# Properties predicted by machine learning for materials that may not exist

Q: What does ML-r²SCAN+rVV10 with HSE06 band edges give for R-3c GaF3(01-12) on R-3m Sb2Te2Se(0001)?
A: The valence offset (film less substrate) is -7.02 eV.

Task: estimate the ML-r²SCAN+rVV10 result for Al and Ga on each other's sites in Al12Ga4PN15 in P2 (charge: 0).
Answer: energy to exchange two nearby atoms -0.33 eV